According to ML-HSE06, Y$_{0.38}$Si$_{0.26}$Al$_{0.23}$Ta$_{0.13}$O$_x$ glass (remark: a learned potential made the glass) has an estimated E$_{gap}$ (incl. tail states) of 5.34 eV.

According to ML-r²SCAN+rVV10, I4/mmm VNi3(101) on P4/mmm BaNb4O6(001) (remark: this method failed a lab check) has an ideal work of separation (W$_{sep}$) of 2.74 J/m2.